Surrogate-model predictions

## Pm-3m LaCd(111) on Pm-3m FeNi3(111)
estimated r2SCAN+rVV10 results
W_sep: 3.03 J m-2